crystal; functional; remark; formation energy relative to the pure elements [eV atom⁻¹]
La0.76Sn0.24O1.62 glass; ML-r2SCAN+rVV10; a learned potential made the glass; -3.2
amorphous Al83Si17 oxide; ML-r2SCAN+rVV10; a learned potential made the glass; -3.2
Zr0.66Hf0.25Si0.09O2 glass; ML-r2SCAN+rVV10; a learned potential made the glass; -3.6
amorphous Si71Mg24Ba5 oxynitride with 55% N; ML-r2SCAN+rVV10; a learned potential made the glass; -1.9
W0.55B0.08N0.37 glass; ML-DFT (r2SCAN); a learned potential made the glass; 0.0
amorphous Ge76Si15Ga9 oxide; ML-r2SCAN+rVV10; a learned potential made the glass; -1.9
Y0.84Hf0.11Ti0.05O1.58 glass; ML-r2SCAN+rVV10; a learned potential made the glass; -3.8
Si0.73Pb0.22Zr0.05O1.78 glass; ML-r2SCAN+rVV10; a learned potential made the glass; -2.7